Estimates, from a fitted model

For each compound: ML-estimated characteristic Debye temperature [kelvins]; ML-estimated volume per atom [Å³]; ML-estimated volume modulus [GPa]
I4/mmm Al₂Pd₅Co, 330, 14.01, 174
CeIn₃Ag, 190, 24.7, 64
Im3̄m Re₀.₀₆Mo₀.₉₄, 450, 15.45, 274
K₉FeSn₃Se₁₂, 160, 31.6, 18.2
I4/mmm Hf2Co, 210, 18.01, 115
Ga0.3Ge0.7, 310, 20.8, 61
C2/c Ga7Ni2As3, 300, 17.13, 87
NiSn₃Se, 220, 22.1, 74
GaSe₃, 200, 25.7, 23.4
Ti2Al0.5Ga0.5C, 670, 13.71, 149
Ta₅OPt₃, 270, 15.39, 288
P63/mmc DyVGe3, 350, 17.92, 106
Bi₁.₈Er₀.₂Te₃, 160, 33.5, 37.2
La3Ni2C2N3, 330, 15.22, 126
TaMnTe₂, 160, 23.9, 40.7
Pd₀.₄Ni₀.₆, 360, 12.59, 182